Input parameters for Gd3NbO7 (space group Fm-3m): ML-estimated total thermal conductivity = 1.29 W/(m K)
Subject: Ga2Rh ML-estimated thermal conductivity k
Hi, the value is 9 W/(m K).